Q: What does ML-r2SCAN meta-GGA give for Be12MgN2O16Sr6 (Immm) (at a temperature of 300 K)?
A: The κL is 4.4 W/mK.

Q: What does ML-r2SCAN meta-GGA give for ScIrSe3 (C2/m) (at 300 K)?
A: The κL is 8.4 W/mK.

Q: What does ML-r2SCAN+U give for Mn2O7W2 (Fd-3m) (at a temperature of 300 K)?
A: The κL is 2.03 W/mK.

Task: estimate the ML-r2SCAN meta-GGA result for ZrNbO4F (P21) (at 300 K).
Answer: κL 3.8 W/mK

Q: What does ML-r2SCAN meta-GGA give for Mg2O7PTa (Cm) (at a temperature of 300 K)?
A: The κL is 3.09 W/mK.

Task: estimate the ML-r2SCAN meta-GGA result for Be2MgSe3 (R-3m) (at a temperature of 300 K).
Answer: κL 9.0 W/mK

Task: estimate the ML-r2SCAN+rVV10 result for Y4N2Te2S (C2/m) (at 300 K).
Answer: κL 4.8 W/mK

Task: estimate the ML-r2SCAN meta-GGA result for Ba3SeO6 (R-3) (at 300 K).
Answer: κL 1.48 W/mK

Q: What does ML-r2SCAN meta-GGA give for CuSe3TiTl (P21/m) (at a temperature of 300 K)?
A: The κL is 0.80 W/mK.

Q: What does ML-r2SCAN meta-GGA give for AlC23NSi23 (Pm) (at a temperature of 300 K)?
A: The κL is 188 W/mK.

Task: estimate the ML-r2SCAN meta-GGA result for Li2Ni5O9 (P1) (at 300 K).
Answer: κL 11.0 W/mK

Task: estimate the ML-r2SCAN+rVV10 result for AgAl3N2Se2 (P-4m2) (at a temperature of 300 K).
Answer: κL 5.3 W/mK

Q: What does ML-r2SCAN+rVV10 give for AlLa3MgTe7 (P63) (at a temperature of 300 K)?
A: The κL is 1.13 W/mK.

Q: What does ML-r2SCAN+rVV10 give for Cs2I6Tc (Fm-3m) (at a temperature of 300 K)?
A: The κL is 0.42 W/mK.

Q: What does ML-r2SCAN meta-GGA give for Ba3SrBi4F28 (C2) (at 300 K)?
A: The κL is 0.56 W/mK.

Task: estimate the ML-r2SCAN meta-GGA result for FO10Rb2Si4Y (I4/m) (at a temperature of 300 K).
Answer: κL 1.48 W/mK